Task: estimate the ML-r²SCAN+rVV10 with HSE06 band edges result for Ir(001) in contact with β-silicon nitride-type Si3N4(0001).
Answer: n-type Schottky barrier 4.16 eV

Q: What does ML-r²SCAN+rVV10 with HSE06 band edges give for RuAl(110) in contact with LaInO3(010)?
A: The n-type Schottky barrier is 1.58 eV.

Q: What does ML-r²SCAN+rVV10 with HSE06 band edges give for Ru(0001) in contact with La2SiO5(100)?
A: The n-type Schottky barrier is 2.78 eV.

Q: What does ML-r²SCAN+rVV10 with HSE06 band edges give for Rh(111) in contact with AlN(10−10)?
A: The n-type Schottky barrier is 3.43 eV.

Task: estimate the ML-r²SCAN+rVV10 with HSE06 band edges result for Ni(111) in contact with ZnGa2O4(001).
Answer: n-type Schottky barrier 1.24 eV

Task: estimate the ML-r²SCAN+rVV10 with HSE06 band edges result for Cu(001) in contact with LaInO3(010).
Answer: n-type Schottky barrier 2.00 eV

Task: estimate the ML-r²SCAN+rVV10 with HSE06 band edges result for Fe(110) in contact with Sr-terminated SrHfO3(010).
Answer: n-type Schottky barrier 1.94 eV

Task: estimate the ML-r²SCAN+rVV10 with HSE06 band edges result for Ir(001) in contact with Sr2TiO4(001).
Answer: n-type Schottky barrier 0.70 eV

Task: estimate the ML-r²SCAN+rVV10 with HSE06 band edges result for Au(111) in contact with rutile-type GeO2(110).
Answer: n-type Schottky barrier 0.44 eV

Task: estimate the ML-r²SCAN+rVV10 with HSE06 band edges result for Ru(0001) in contact with SrO-terminated SrTiO3(001).
Answer: n-type Schottky barrier 1.31 eV

Q: What does ML-r²SCAN+rVV10 with HSE06 band edges give for Os(0001) in contact with Sr-terminated SrHfO3(010)?
A: The n-type Schottky barrier is 2.69 eV.

Task: estimate the ML-r²SCAN+rVV10 with HSE06 band edges result for Au(001) on MgTiO3(0001) (ilmenite structure).
Answer: n-type Schottky barrier 3.06 eV

Task: estimate the ML-r²SCAN+rVV10 with HSE06 band edges result for Na(110) in contact with ZnTiO3(10−14).
Answer: n-type Schottky barrier 0.65 eV

Task: estimate the ML-r²SCAN+rVV10 with HSE06 band edges result for Nb(110) on Ta2O5(110) (B-type pentoxide structure).
Answer: n-type Schottky barrier 0.73 eV

Task: estimate the ML-r²SCAN+rVV10 with HSE06 band edges result for Ni(111) in contact with LaGaO3(010).
Answer: n-type Schottky barrier 2.88 eV

Q: What does ML-r²SCAN+rVV10 with HSE06 band edges give for Ca(111) in contact with ZnF2(100)?
A: The n-type Schottky barrier is 0.52 eV.